Estimates from a network trained on simulations

* a-La–Ba–O (34.7 at.% La, 6.6 at.% Ba and 58.7 at.% O): ML-r²SCAN+rVV10 (remark: a learned potential made the glass) mean cation coordination number 6.01
* Sc4Mn2V2ZnIn (No. 62): ML-r2SCAN meta-GGA interband imaginary permittivity ε″ at 1.5 eV 23.1